Machine-learning estimates, not calculations

compound, symmetry, case, theory, result
"hafnon, HfSiO4", -, W interstitial [0], surrogate HSE06, kinetic barrier to long-range diffusion 1.21 eV
SiC, -, "Sn_C + V_C complex, q = -1, 3C", estimated HSE06, migration barrier 4.93 eV
SiGe, F-43m, "interstitial Ni diffusion, ordered zinc-blende, charge 0", estimated r2SCAN, kinetic barrier to long-range diffusion 0.47 eV
YF3, -, "S_F with a neighbouring V_F carrying total charge 0, orthorhombic", ML-r2SCAN, energy barrier for diffusion (excluding formation) 1.16 eV
In2O3, Ia-3, "Pt migration by the interstitial mechanism, bixbyite, charge 0", ML-predicted r2SCAN, energy barrier for diffusion (excluding formation) 1.45 eV
NiSi, Pnma, "F interstitial, orthorhombic", surrogate r2SCAN, energy barrier for diffusion (excluding formation) 0.51 eV
HfO2, Pca21, "P substituting O and migrating via a O vacancy in charge state 0, polar orthorhombic", ML-estimated HSE06, migration barrier 2.3 eV
LaAlO3, R-3c, "tin migration by the interstitial mechanism, rhombohedral, charge +4", ML-predicted r2SCAN, migration energy 2.26 eV
ZrO2, -, "K interstitial in the +1 charge state, tetragonal", ML-r2SCAN, hopping barrier for long-range diffusion 1.85 eV
NiSi2, Fm-3m, "F on interstitial sites, fluorite-type", ML-predicted r2SCAN, kinetic barrier to long-range diffusion 0.69 eV
Si, -, "Lu substituting Si and migrating via a Si vacancy in the +1 charge state, diamond-cubic", ML-estimated r2SCAN, migration barrier 2.86 eV
BN, F-43m, "Nb_B–V_B pair in the -1 charge state, zinc-blende", estimated HSE06, kinetic barrier to long-range diffusion 3.92 eV
Ga2O3, -, "Mo interstitial in charge state +3, β-phase", estimated r2SCAN, energy barrier for diffusion (excluding formation) 1.45 eV
HfZrO4, Pc, "mobile interstitial Ar with charge 0, ordered ferroelectric", ML-r2SCAN, migration barrier 1.49 eV
YOF, R-3m, "interstitial La diffusion, rhombohedral, charge +3", surrogate r2SCAN, migration energy 2.33 eV
GaAs, -, "Ta substituting Ga and migrating via a Ga vacancy with charge -1, zinc-blende", surrogate HSE06, migration enthalpy 2.07 eV
InGaZnO4, P2/m, "Al migration by the interstitial mechanism, ordered crystalline, charge +1", ML-estimated r2SCAN, migration barrier 1.38 eV
LiTaO3, R3c, "interstitial W diffusion, rhombohedral, charge +1", ML-HSE06, long-range migration barrier 2.11 eV
InP, -, "diffusing Ga interstitials in charge state -1, zinc-blende", ML-r2SCAN, activation energy for migration 1.03 eV
InGaAs2, P-4m2, "interstitial B diffusion, ordered zinc-blende, charge -1", surrogate r2SCAN, migration barrier 0.99 eV
Al2O3, C2/m, "interstitial Ta diffusion, θ-phase, charge +5", estimated HSE06, migration barrier 2.32 eV
SiO2, -, "As_O–V_O pair in charge state +1, α-quartz", ML-r2SCAN, energy barrier for diffusion (excluding formation) 3.91 eV
ZnTe, -, "mobile interstitial Fe carrying total charge +1, zinc-blende", ML-r2SCAN, kinetic barrier to long-range diffusion 0.41 eV
GaN, P63mc, "silver migration by the interstitial mechanism, wurtzite, charge +1", estimated r2SCAN, kinetic barrier to long-range diffusion 0.78 eV
ZrN, -, "Pd substituting N and migrating via a N vacancy, rock-salt", ML-predicted r2SCAN, migration energy 3.55 eV
rock-salt MgO, -, Cl atom at an interstitial site with charge +1, ML-r2SCAN, migration barrier 1.39 eV
garnet Y3Al5O12, -, "La interstitial, q = +3", estimated r2SCAN, migration barrier 1.69 eV
bulk 2H-molybdenum disulphide, "P6_3/mmc, no. 194", "interstitial vanadium diffusion, charge state +3", ML-predicted r2SCAN, migration barrier 1.3 eV
ZnO, P63mc, "Co_int in the +1 charge state, wurtzite", ML-estimated HSE06, activation energy for migration 0.74 eV